- Si35Bi3.9O31.8N29.3 glass: ML-r²SCAN+rVV10 (remark: a learned potential made the glass) Young's modulus 139 GPa
- amorphous Si59Al34Ge7 oxide: ML-r²SCAN+rVV10 (remark: a learned potential made the glass) Young's modulus 77 GPa
- germanium-selenium-sulfur glass (19 at.% Ge, 30 at.% Se and 51 at.% S): ML-r²SCAN+rVV10 (remark: a learned potential made the glass) Young's modulus 12 GPa
- iron-germanium-sulfur glass (32 at.% Fe, 11 at.% Ge and 57 at.% S): ML-r²SCAN+rVV10 (remark: a learned potential made the glass) Young's modulus 41 GPa
- Zr-Ti-Ta-Si-O glass (cation ratio Zr:Ti:Ta:Si = 66:18:11:5): ML-r²SCAN+rVV10 (remark: a learned potential made the glass) Young's modulus 128 GPa
- cobalt-tantalum-boron glass (48 at.% Co, 12 at.% Ta and 40 at.% B): ML-r²SCAN (remark: a learned potential made the glass; the modulus is about 15% above a fully relaxed glass's) Young's modulus 236 GPa
- Hf-Pb-Ba-Si-O glass (cation ratio Hf:Pb:Ba:Si = 36:34:27:3): ML-r²SCAN+rVV10 (remark: a learned potential made the glass) Young's modulus 50 GPa
- Zr-Si-La-O glass (cation ratio Zr:Si:La = 65:19:16): ML-r²SCAN+rVV10 (remark: a learned potential made the glass) Young's modulus 112 GPa
- non-crystalline cobalt-silicon-boron (65 at.% Co, 5 at.% Si and 30 at.% B): ML-r²SCAN (remark: a learned potential made the glass; the modulus is about 15% above a fully relaxed glass's) Young's modulus 208 GPa
- amorphous Si44Ta29Al21Ba6 oxide: ML-r²SCAN+rVV10 (remark: a learned potential made the glass) Young's modulus 70 GPa
- gallium-selenium glass (12 at.% Ga and 88 at.% Se): ML-r²SCAN+rVV10 (remark: a learned potential made the glass) Young's modulus 15 GPa
- Si0.519C0.156N0.325:H glass (23 at.% H, 2.001 g/cc): ML-r²SCAN+rVV10 (remark: a learned potential made the glass) Young's modulus 93 GPa
- Ti-Sc-O glass (cation ratio Ti:Sc = 59:41): ML-r²SCAN+rVV10 (remark: a learned potential made the glass) Young's modulus 130 GPa
- amorphous Al49La30Ti21 oxide: ML-r²SCAN+rVV10 (remark: a learned potential made the glass) Young's modulus 105 GPa
- indium-germanium glass (12 at.% In and 88 at.% Ge): ML-r²SCAN+rVV10 (remark: a learned potential made the glass) Young's modulus 73 GPa
- Bi-Ta-Hf-O glass (cation ratio Bi:Ta:Hf = 58:30:12): ML-r²SCAN+rVV10 (remark: a learned potential made the glass) Young's modulus 66 GPa
- tantalum-nitrogen glass (65 at.% Ta and 35 at.% N, 2.442 g/cc): ML-r²SCAN+rVV10 (remark: a learned potential made the glass) Young's modulus 264 GPa
- amorphous As35Mo9Se39Te17: ML-r²SCAN+rVV10 (remark: a learned potential made the glass) Young's modulus 20 GPa
- amorphous Pb63Ta37 oxide: ML-r²SCAN+rVV10 (remark: a learned potential made the glass) Young's modulus 41 GPa
- niobium-bismuth-selenium glass (34 at.% Nb, 16 at.% Bi and 50 at.% Se): ML-r²SCAN+rVV10 (remark: a learned potential made the glass) Young's modulus 45 GPa
- C:H glass (18 at.% H, 2.854 g/cc): ML-r²SCAN+rVV10 (remark: a learned potential made the glass) Young's modulus 597 GPa
- Sc30.4La13O39.6N17 glass: ML-r²SCAN+rVV10 (remark: a learned potential made the glass) Young's modulus 113 GPa
- hafnium-bismuth-carbon glass (23 at.% Hf, 21 at.% Bi and 56 at.% C, 2.681 g/cc): ML-r²SCAN+rVV10 (remark: a learned potential made the glass) Young's modulus 157 GPa
- Si-Al-Zn-O glass (cation ratio Si:Al:Zn = 67:19:14): ML-r²SCAN+rVV10 (remark: a learned potential made the glass) Young's modulus 71 GPa